Estimates from a network trained on simulations.

ML-r2SCAN+rVV10 gives glassy Sn45Bi27Ge21Se7 (remark: a learned potential made the glass) a Young's modulus of elasticity of 41.2 GPa.
ML-r2SCAN+rVV10 predicts that Ta (110) in contact with SrHfO3 (001) (remark: this method failed a lab check) has a work of separation of 2.15 J/m2.